Estimated by a model fitted to DFT

θ-alumina in #12, defect pair of nickel in an interstitial position and zinc substituting for aluminum (Ni<sub>i</sub>–Zn<sub>Al</sub>) by ML-estimated HSE06 => E<sub>bind</sub> for neutral pair from neutral constituents (energy released on pairing) 3.71 eV